These notes report only estimates from a machine-learned model of what the named methods would give, not calculations or measurements. Some random noise has been added.

For reference, the ML-r2SCAN segregation energy per dopant atom for interstitial Cu sitting between the PdCu3 (relaxed from COD 5910109) film and the SiGe(110) surface (remark: an idealized interface) is -1.8 eV.
Entry for an interstitial Cu atom at the buried interface of LaGe (relaxed from COD 7222537)-covered SiGe(001) (remark: an idealized interface): ML-r2SCAN interfacial segregation energy = about -1.5 eV.
For a system consisting of an interstitial H atom located at the Si(111)/Zr5Ge3 boundary (remark: an idealized interface), the ML-r2SCAN segregation energy (minimum dopant energy over interface sites minus its energy within the semiconductor) is -1.12 eV.
ML-r2SCAN predicts the segregation energy (best interface site versus semiconductor bulk, negative values favour pile-up) for the Bi-on-Si substitution at the interface between Ca and Si(001) (remark: an idealized interface) to be -3.0 eV.
This section concerns C on a host lattice site located at the Ge(001)/amorphous SiO2 boundary (remark: an idealized interface; a learned potential made the glass), whose segregation energy per dopant atom in ML-r2SCAN is -0.29 eV.
For LaGe on Si(110) with one Mg atom in place of a host Si atom at the interface (remark: an idealized interface), the bulk-to-interface transfer energy (dopant energy at the best interface site minus that in the semiconductor) expected from ML-r2SCAN is -3.10 eV.
The interface segregation energy (referenced to the dopant inside the semiconductor, negative if the best interface site attracts it) that ML-r2SCAN assigns to Mg at a site normally held by Ge placed at the In (body-centred tetragonal)-on-Ge(110) interface (remark: an idealized interface) is -0.78 eV.
The table lists the ML-r2SCAN segregation energy (negative when the best interface site is more stable than a site inside the semiconductor) for one B atom in an interstitial position at the interface between GdSi and Ge(110) (remark: an idealized interface) as -3.6 eV.
We report the ML-r2SCAN dopant segregation energy (positive if the dopant prefers the semiconductor interior to every interface site) for Se on a host lattice site located at the Ge(001)/Pt2Ge (Fe2P type) boundary (remark: an idealized interface) as -1.6 eV.
For the interfacial segregation energy (energy at the preferred interface site, taking the semiconductor interior as zero) of the Ta interstitial located at the Si(001)/K boundary (remark: an idealized interface), ML-r2SCAN yields -1.4 eV.
In the ML-r2SCAN description of the Sb/Si(001) interface with Al at a site normally held by Si (remark: an idealized interface), the bulk-to-interface transfer energy (dopant energy at the best interface site minus that in the semiconductor) is about -1.1 eV.
Density functional theory with ML-r2SCAN puts the bulk-to-interface transfer energy (dopant energy at the best interface site minus that in the semiconductor) for the HfMo2 (relaxed from COD 1522747)/Si(110) heterointerface hosting a single Cu interstitial (remark: an idealized interface) at -2.6 eV.
As for an extra Ru atom between lattice sites at the Ru2Si/Ge(110) interface (remark: an idealized interface), the best-site segregation energy with ML-r2SCAN comes out at about -2.59 eV.
Using ML-r2SCAN, we find that the segregation energy (best interface site versus semiconductor bulk, negative values favour pile-up) for the TaC/Ge(001) heterointerface hosting substitutional Be on the Ge site (remark: an idealized interface) is -1.3 eV.
For a system consisting of Zn at a site normally held by Ge at an interface site in the Hf2Si/Ge(001) stack (remark: an idealized interface), the ML-r2SCAN segregation energy (energy change on moving the dopant from inside the semiconductor to its most stable interface site) is about -1.3 eV.
